Machine-learning estimates, not calculations

[surrogate HSE06] monoclinic HfO2 (P21/c), B on Hf's site next to Ta on Hf's site: pairing energy for B_{Hf}[2−] + Ta_{Hf}[1−] → (B_{Hf}–Ta_{Hf})[3−] (energy released on pairing) = 0.22 eV